These notes report only estimates from a machine-learned model of what the named methods would give, not calculations or measurements. Some random noise has been added.

Note on a substitutional Te atom at an interface site in the Hf2Au (relaxed from COD 1510176)/Ge(110) stack (remark: an idealized interface): interface segregation energy with ML-predicted r2SCAN is about -2.46 eV.
Next is Na at an interstitial site at the junction of PtSi and Ge(110) (remark: an idealized interface), where ML-predicted r2SCAN puts the segregation energy (negative when the best interface site is more stable than a site inside the semiconductor) at -0.9 eV.
For the energy of segregation (dopant at the optimal interface site minus dopant in the semiconductor) of N on a host lattice site at the Ti3Pt5/Si(111) interface (remark: an idealized interface), ML-predicted r2SCAN yields -1.47 eV.
We report the ML-predicted r2SCAN interface segregation energy (lowest-energy interface site minus semiconductor bulk site) for the W interstitial in the interfacial region of ZrIr3 (relaxed from COD 1523584)/Si(111) (remark: an idealized interface) as -2.4 eV.
In ML-predicted r2SCAN, the segregation energy (negative when the best interface site is more stable than a site inside the semiconductor) associated with the Al_i defect in the interfacial region of TiN/Si(110) (remark: an idealized interface) is about -2.78 eV.
For S at an interstitial site located at the Si(111)/CoSi (FeSi type) boundary (remark: an idealized interface), the dopant segregation energy expected from ML-predicted r2SCAN is about -2.5 eV.
Applied to Sn (white tin) on Si(110) with one Cu atom in an interstitial position at the interface (remark: an idealized interface), ML-predicted r2SCAN gives the dopant segregation energy (positive if the dopant prefers the semiconductor interior to every interface site) as about -1.2 eV.
As for an extra Sc atom between lattice sites at the junction of Mo3Ge and Ge(001) (remark: an idealized interface), the interfacial dopant segregation energy with ML-predicted r2SCAN comes out at -2.6 eV.
Question: For Te at a site normally held by Si at the SiGe(001) face beneath a layer of Ti2AlC (remark: an idealized interface), what is the segregation energy (best interface site versus semiconductor bulk, negative values favour pile-up) in ML-predicted r2SCAN? Answer: about -2.8 eV.
For Al at an interstitial site at the interface of Si(110) with an overlayer of Lu (remark: an idealized interface), we find the ML-predicted r2SCAN segregation energy (energy change on moving the dopant from inside the semiconductor to its most stable interface site) to be -3.25 eV.
